ML estimates for known or invented materials (not calculations)

[ML-HSE06+D3] rhombohedral Fr2Cd2S3 in R-3m: estimated energy gap = 2.38 eV
[ML-HSE06] hexagonal actinium mononitride in P63mc: estimated energy gap = 1.16 eV
[ML-G0W0 with spin-orbit coupling] triclinic Ba3Nb6O17(O2) in P1: estimated energy gap = 3.77 eV
[ML-HSE06] monoclinic YAgSe2 in Cc: estimated energy gap = 1.84 eV
[ML-HSE06] Mg2ZrGeO6 in R3: estimated energy gap = 6.04 eV
[ML-G0W0 with spin-orbit coupling] orthorhombic Li42Ga9WN25 in Ibam: estimated energy gap = 3.85 eV
[ML-HSE06 with spin-orbit coupling] tetragonal ZnPtS2 in P42/m: estimated energy gap = 2.03 eV
[ML-HSE06] triclinic Li3Mo(PO4)2 in P-1: estimated energy gap = 4.02 eV
[ML-HSE06] tetragonal Ra6Cu3P5 in P42mc: estimated energy gap = 1.20 eV
[ML-GW (G₀W₀@HSE06)] tetragonal NaY4GaS4 in I4/m: estimated energy gap = 0.41 eV
[ML-HSE06] orthorhombic BaTb2Se4 in Pnma (remark: 4f levels left out): estimated energy gap = 2.12 eV
[ML-HSE06] orthorhombic CsSr2BiS5 in Immm: estimated energy gap = 1.52 eV
[ML-HSE06] brownmillerite-type Ca2AlCoO5: estimated energy gap = 2.18 eV
[ML-HSE06] RbSr2LaTl4Po6 in P3: estimated energy gap = 1.47 eV
[ML-HSE06] tetragonal Na4Ni2Ge23 in P42/mmc: estimated energy gap = 0.00 eV
[ML-HSE06] trigonal SrAlVO5 in P3121: estimated energy gap = 4.50 eV
[ML-HSE06] orthorhombic HgClBr in Pmmn: estimated energy gap = 2.84 eV
[ML-HSE06] cubic O20H24 in Pm-3n: estimated energy gap = 6.12 eV
[ML-HSEsol] Li5Pb2MnCl16 in Cm: estimated energy gap = 1.14 eV
[ML-HSE06] trigonal HgFeClO6 in P-31c: estimated energy gap = 2.64 eV
[ML-HSE06] monoclinic Ba3Y9O15N in Pm: estimated energy gap = 3.20 eV
[ML-HSE06] tetragonal Y2Sc2Ge2O in I4/mmm: estimated energy gap = 0.00 eV
[ML-G0W0 with spin-orbit coupling] RbLiV2O6 in C2/c: estimated energy gap = 5.71 eV
[ML-HSE06] cubic Fr2YCsBr6 in Fm-3m: estimated energy gap = 5.50 eV
[ML-HSE06] hexagonal ThCo2Ni3 in P6/mmm: estimated energy gap = 0.00 eV
[ML-HSE06] tetragonal YOF5 in I4122: estimated energy gap = 4.79 eV
[ML-HSE06] Cs2KI2ClO12 in P21/c: estimated energy gap = 4.70 eV
[ML-HSEsol] monoclinic P7Ni16PtTe16 in C2/m: estimated energy gap = 0.00 eV
[ML-HSE06] tetragonal ZnGaAlSe4 in I-4: estimated energy gap = 2.91 eV
[ML-HSE06] triclinic KNp2SbS8 in P-1: estimated energy gap = 1.18 eV
[ML-HSE06] Sr2AlSbO6 in R-3m: estimated energy gap = 4.72 eV
[ML-HSE06] monoclinic Na2CeSnSe4 in P2/m: estimated energy gap = 0.26 eV